# Predictions of a model fitted to DFT for known or invented materials (not calculations)

When Ag2 Au1 Ca5 [#140] is calculated with ML-DFT (r2SCAN), the solar absorptivity of the opaque material is 27.5 %.